Surrogate-model predictions

| crystal | method | interface separation energy [J/m²] |
|---|---|---|
| P4/mbm Nb3B2(110) on Pm-3m Sc3InN(110) | ML-predicted r2SCAN+rVV10 | 3.07 |